Calculated results with some random noise added

formula & symmetry & case & method & remark & result \\
\hline
wurtzite AlN & - & S_N-V_Al complex & approximate HSE06 & S_N–v_Al can rearrange into a lower defect & transition level below conduction band (+1/0) 3.56 eV \\
monoclinic ZrO2 & P21/c & Al on the Zr sublattice and Sc occupying one Zr site side by side & approximate HSE06 & - & energy gain upon Al_Zr(-1) + Sc_Zr(-1) → Al_Zr–Sc_Zr(-2) -0.31 eV \\
alpha-quartz GeO2 & - & P atom occupying a Ge site next to a missing Ge atom & approximate HSE06 & the host may rearrange around P_Ge–v_Ge(0); P_Ge–v_Ge can rearrange into a lower defect; v_Ge can rearrange into a lower defect & binding energy for P_Ge(+1) + v_Ge(-1) → P_Ge–v_Ge(0) 1.84 eV \\
rutile SnO2 & - & Mg substituting for Sn & approximate HSE06 & - & thermodynamic -1/-2 level above the valence band 0.9 eV \\
zircon, ZrSiO4 & - & P_Si-Y_Zr complex & approximate HSE06 & - & binding energy (positive if they attract) (P_Si(+1) + Y_Zr(0) → P_Si–Y_Zr(+1)) 0.61 eV \\
wurtzite GaN & - & nearest-neighbor pair of a Zn_Ga substitution and an In_Ga substitution & approximate HSE06 & - & binding energy with pair and constituents neutral 0.42 eV \\
α-Al2O3 & - & La in place of one Al atom paired with a H_i interstitial & approximate HSE06 & the host may rearrange around La_Al–H_i(+3) & +3/+2 thermodynamic level (from VBM) -0.06 eV \\
wurtzite ZnO & P63mc & F on the O site paired with a Sn atom occupying a Zn site & approximate HSE06 & - & complex binding energy with E_F at mid-gap -1.13 eV \\
BAs & F-43m & migration of interstitial Na, zinc-blende, charge +1 & approximate r2SCAN & - & kinetic barrier to long-range diffusion (in all three dimensions) 1.68 eV \\
Si & Fd-3m & As migration by the interstitial mechanism, diamond-cubic, charge -1 & approximate HSE06 & - & energy barrier for diffusion (excluding formation) (in all three dimensions) 0.32 eV \\
4H-SiC & P63mc & O on C's site next to a vacancy of C & approximate HSE06 & - & +2/+1 level, VBM-referenced 1.8 eV \\
CdTe & F-43m & Be hopping via vacancies, zinc-blende, on Cd's site, paired with a vacancy of Cd, charge -2 & approximate HSE06 & The lowest form's or the saddle's largest moves, in the smaller cell and then in HSE06, add up to over 0.8 Å, so HSE06's value is less sure & migration barrier (in all three dimensions) 1.81 eV \\
β-Ga2O3 & C2/m & N_O-V_Ga pair & approximate HSE06 & N_O–v_Ga(+1) can rearrange into a lower defect; N_O–v_Ga can rearrange into a lower defect & location of ε(+3/+1) above the valence band edge 2.62 eV \\
hexagonal La2O3 & - & interstitial O atom and F on the O sublattice on neighbouring sites & approximate HSE06 & F_O–O_i(-1) has rearranged away from the named sites; the host may rearrange around F_O–O_i(-3) & transition level above valence band (-1/-3) 5.04 eV \\
alpha-quartz SiO2 & P3221 & substitutional fluorine on the oxygen sublattice beside a fluorine atom occupying an oxygen site & approximate HSE06 & - & transition level below conduction band (0/-2) 0.77 eV \\
diamond & - & interstitial Mo atom, q = 0 & approximate HSE06 & At the highest saddle the closed shell isn't the lowest electronic state & migration barrier (in all three dimensions) 4.24 eV \\
HfO2 & - & Na interstitial, q = +1, polar orthorhombic & approximate r2SCAN & 2 of the search's elastic bands or relaxations gave no result, which could hide a lower path & migration barrier (along [0 0 1]) 2.3 eV \\
Sc2O3 & Ia-3 & mobile interstitial S in the -2 charge state, bixbyite & approximate r2SCAN & In r2SCAN a form with the displaced host atom further from the guest, or the host further rearranged, lies up to 1.1 eV below the lowest compact form & migration barrier (in all three dimensions) 1.57 eV \\
hafnon, HfSiO4 & - & La_Hf-Si_Hf complex & approximate HSE06 & the host may rearrange around La_Hf–Si_Hf(+1) & +2/+1 level below the conduction band minimum 7.14 eV \\
anatase TiO2 & - & vacancy left by a missing O atom in the first coordination shell of substitutional Al on the Ti site & approximate HSE06 & - & binding energy when E_F lies at the conduction band's bottom 0.66 eV \\
bixbyite In2O3 & - & Ga_In substitutional defect paired with the Mo-on-In substitution at nearest-neighbour distance & approximate HSE06 & - & binding energy (positive if they attract) (Fermi level at the host's own trapped hole's level) -0.06 eV \\
h-BN & P63/mmc & B vacancy beside Si replacing a B atom & approximate HSE06 & v_B can rearrange into a lower defect & binding energy of the pair in charge state 0 2.51 eV \\
rock-salt MgO & - & Mg monovacancy adjacent to the Mg vacancy & approximate HSE06 & the host may rearrange around v_Mg–v_Mg(+1); a lower state of v_Mg–v_Mg(+1) may be missing; v_Mg–v_Mg(0) can rearrange into a lower defect; the host may rearrange around v_Mg–v_Mg(0) & E(+1/0) − E_VBM 0.64 eV \\
ZnS & F-43m & Sn_i with charge +2, zinc-blende & approximate r2SCAN & In r2SCAN a form with the displaced host atom further from the guest, or the host further rearranged, lies up to 0.2 eV below the lowest compact form & migration barrier (in all three dimensions) 0.14 eV \\